These calculated values have been blurred a little, so none is exact.

For Hf on Si's site next to Zr on Si's site in α-quartz SiO2 (P3221), the approximate DFT-r2SCAN E_b (isolated defects minus complex) for (Hf_Si-Zr_Si)⁰ from Hf_Si⁰ + Zr_Si⁰ is about 0.11 eV.
Approximate HSE06+SOC | the junction between Si₀.₇₈₁₂₅Ge₀.₂₁₈₇₅ and Si₀.₉₆₈₇₅Sn₀.₀₃₁₂₅, coherently strained to (001)-oriented Si₀.₉₆₈₇₅Sn₀.₀₃₁₂₅ | conduction-band offset (Si₀.₉₆₈₇₅Sn₀.₀₃₁₂₅ minus Si₀.₇₈₁₂₅Ge₀.₂₁₈₇₅) | about 0.02 eV
As for a vertical InSe/PbBi₂Te₄ heterostructure of monolayers, the conduction-band offset (InSe minus PbBi₂Te₄) with approximate r2SCAN+rVV10 with HSE06 band edges comes out at 1.26 eV.
In approximate DFT-HSE06, the energy to transfer the dopant from the AlAs interior to the interface associated with Fe replacing Al or Ga at the interface of AlAs grown on GaAs(001) (1.56×10¹⁴ atoms/cm²) is 0.01 eV.
As for Si in place of Ga or In at the interface of In0.5Ga0.5As on InP(001) (1.43×10¹⁴ per cm²) (remark: another sort of site lies lower), the energy for Ga-site substitution in the In₀.₅Ga₀.₅As interior with respect to the main interfacial site with approximate DFT-r2SCAN comes out at about 0.08 eV.
The approximate DFT-HSE06 result for the metastable (2−/−) level's depth below the conduction band minimum of a nearest-neighbor Na_Sr–V_Sr pair in tetragonal strontium titanium trioxide (remark: sensitive to the host's soft mode; the perfect host can distort, which the reference lacks) is about 2.22 eV.
Going by approximate DFT-r2SCAN, the GB segregation free energy for cobalt in tantalum at 750 K should be about -1.33 eV.
Using approximate DFT-HSE06, we find that the energy to transfer the dopant from the Si₀.₇₅Ge₀.₂₅ interior to the interface for an interfacial Ga_Ge or Ga_Si defect in the Si₀.₇₅Ge₀.₂₅/Si(001) heterostructure (1.69×10¹⁴ atoms/cm²) (remark: the alloy is an ordered stand-in) is 0.06 eV.
The E_b (isolated defects minus complex) for neutral defects for a nearest-neighbor N_O–Fᵢ pair in bixbyite diindium trioxide (No. 206) (remark: N_O–F_i(0) can rearrange into a lower defect; the host may rearrange around N_O–F_i(0); N_O–F_i can rearrange into a lower defect; F_i can rearrange into a lower defect), according to approximate DFT-HSE06, is 0.93 eV.
Entry for Si-site Sb at the junction of amorphous Co₀.₅₀Si₀.₅₀ with Si (sample no. 2, layer 2, site no. 4, local environment: 1 Co, 4 Si): approximate r2SCAN (VASP, relaxed, cells: 2, spin orbit: False) bulk-to-site segregation energy = -0.94 eV.
